A fitted model's guesses (not first-principles results)

Zr3Ga2 on top of Si (100) by ML-r²SCAN with HSE06 band edges (remark: this method failed a lab check) → Schottky barrier height for electrons 0.22 eV
La2Si3Sb8P3 [P1] by ML-r²SCAN, from the Fermi surface → mean free-carrier plasma frequency ωpl 2.42 eV
P in Al at 450 K by ML-r2SCAN → ΔG_seg (bulk → GB) -0.61 eV
Ba2Cd2HfO6 [R-3m] by ML-r2SCAN → estimated Eg 2.43 eV
interface of β-Bi2O3 with β-(Al0.75Ga0.25)2O3, strained to β-Ga2O3 (001) by an ML model of a dielectric-dependent hybrid+SOC (remark: this method failed a lab check) → conduction-band edge of β-Al1.5Ga0.5O3 above that of β-Bi2O3 2.20 eV
interface of MgSeTe (Te fraction 0.1875) with Hg0.125Cd0.875Se0.0625Te0.9375, strained to CdTe (001) by ML-HSE06+SOC (remark: this method failed a lab check) → valence-band edge of MgSe0.8125Te0.1875 above that of Hg0.125Cd0.875Se0.0625Te0.9375 -0.90 eV
ZnS bilayer by ML-r²SCAN+rVV10 (remark: this method failed a lab check) → work of separation 0.356 J m-2
orthorhombic perovskite-structured SrHfO3 (001)/Rh (111) interface by ML-r²SCAN+rVV10 with HSE06 band edges → Schottky barrier height for electrons 2.48 eV